According to ML-r2SCAN+rVV10, rhombohedral Sr2VGaSe2 [R-3m] has a shear modulus μ of 27.3 GPa.

According to ML-r²SCAN, TaNi3 on AlSb(001) has an interface energy E_int of 0.76 J m-2.

According to ML-r2SCAN+rVV10, the (20-1) surface of Mg2AuAlO4 [P2/m] has a VBM depth below vacuum of 4.74 eV.

At the ML-r²SCAN level, a (001)-oriented monoclinic LaCuAu4In2 surface [P21] shows a WF of 4.23 eV.

According to an ML model of a dielectric-dependent hybrid + SOC, the SrHfO3/BaZrxTi1−xO3 (x = 0.25) heterojunction, (001) orientation, at the in-plane lattice constant of BaSnO3 (remark: this method failed a lab check) has an Ec(BaZr0.25Ti0.75O3) - Ec(SrHfO3) of -2.46 eV.

According to ML-r²SCAN, the (110) surface of Cu3Sn2Si3As6 [I-43m] has a surface energy σ of 0.74 J m-2.

At the ML-HSE06 level, Fe(Zn) in trigonal ordered Mg0.5Zn0.5Se [P3m1] (remark: further charges may be stable) shows a (0/+1) thermodynamic transition level above the valence band edge of 0.56 eV.

According to ML-r2SCAN with HSE06 band edges, a Sm-for-Mg substitution in Mg2S4Si [Pnma] (under the most favorable growth conditions for the defect) (remark: further charges may be stable) has a formation energy (EF = Eg/2) of 0.63 eV.

At the ML-r2SCAN+rVV10 level, Ta21.8P4.7Y2.9O70.6 glass (remark: a learned potential made the glass) shows a density (d) of 6.48 g/cm3.

According to ML-r²SCAN, the amorphous SiO2/HfO2 interface modified by an oxide layer of 75 at.% Gd and 25 at.% W on a cation basis (remark: a learned potential made the glass; this method failed a lab check; the HfO2 is largely crystalline) has a ΔVT of -0.310 V.

According to ML-r²SCAN, amorphous Mg37Ta23Si20Al20 oxynitride with 40% N (remark: a learned potential made the glass) has a formation energy E_f of -2.18 eV per atom.

According to ML-r2SCAN with HSE06 band edges, W5Si3 on Si(110), with segregated Zn (remark: this method failed a lab check) has an electron Schottky barrier of 0.54 eV.